Output of a DFT surrogate:

Calculations on Cs₄HgAs₂ (space group R-3m, rhombohedral) with ML-r²SCAN yield a clamped-ion dielectric permittivity ε(∞) of 4.95.

Calculations on BaTeO₄ (barium tellurate) (space group P-1, triclinic) with ML-r²SCAN yield a high-frequency dielectric constant ε_∞ (r2SCAN) of 3.26.